# ML estimates for possibly hypothetical materials

face-centered cubic Pt(100)/trigonal BaMg2P2(0001)
functional: ML-r2SCAN+rVV10
remark: this method failed a lab check
work of separation: 2.70 J/m²

CaLaIr4Ga4 [P4/mmm], (103) surface
functional: ML-DFT (r2SCAN)
surface energy: 1.39 J/m2